Machine-learning estimates, not calculations

compound	theory	work of separation per unit area [J/m²]
Pd₄Se(001)/MoC(10-10) interface	ML-r2SCAN+rVV10	3.7
Fe₂O₃(0001)/CaI₂(0001) interface	ML-r2SCAN+rVV10	0.3